- rhombohedral NbKO3(0001) surface [R-3]: ML-DFT (LDA) ionization potential (IP) 4.18 eV
- monoclinic BiCa3O3Cl3 [Cm]: ML-DFT-HSE06 predicted E_gap 4.95 eV
- amorphous Si0.63Al0.34Sr0.03O1.8: ML-r2SCAN with HSE06's shift (remark: a learned potential made the glass; this method failed a lab check) predicted Tauc band gap 6.59 eV
- LaZn2H7 [P41212]: ML-DFT-r2SCAN static dielectric constant 16.3
- cubic ordered Mg0.75Hg0.25Te(311) surface [P-43m]: an ML model of the study of adsorption in HSE06 (starting from r2SCAN+rVV10's structures) E_ad of S using HSE06 0.09 eV
- cubic MgSe [Fm-3m]: ML-DFT-r2SCAN electronic part of the relative permittivity (ε_el) 5.81
- trigonal Ir2Tl2O7(01-11) surface [P3121]: ML-DFT-r2SCAN γ_surf 1.20 J/m^2
- hexagonal Re(10-10) on A15 Nb3Au(110): ML-r2SCAN+rVV10 (remark: this method failed a lab check) work of separation 5.73 J/m^2